Wherever a method is named below, the value is a machine-learned estimate of what it would give, not a calculation or measurement. Some random noise has been added.

This section concerns Ru occupying one Ge site directly beside Cd substituting for Si in SiGe, ordered as zinc blende (the real alloy is random), whose pair stabilization energy (energy saved by combining two neutral defects into a neutral complex) in ML-predicted HSE06 is 0.3 eV.
The binding energy of the added interstitial obtained with ML-predicted HSE06 for a single Sc interstitial held at a vacancy with one B on neighbouring lattice sites in Si (remark: all defects neutral) is 4.48 eV.
The ML-predicted HSE06 data give the defect binding energy (pair and separate parts all uncharged, positive means bound) for a defect pair in silicon with Ni occupying one Si site next to Ti on the Si sublattice as about 1.51 eV.
Result for a vacancy whose nearest neighbours include one Be and one Mg in Si, ML-predicted HSE06 level, full dissociation energy (cost of separating the cluster into a vacancy and individual dopants, all neutral): 3.8 eV.
With the ML-predicted HSE06 functional, the pairing energy (isolated neutral defects minus neutral pair, positive if bound) for substitutional Fe on the Ge site and a single Re atom replacing Ge in adjacent positions in the SiGe, ordered as zinc blende (the real alloy is random) lattice works out to about 0.2 eV.
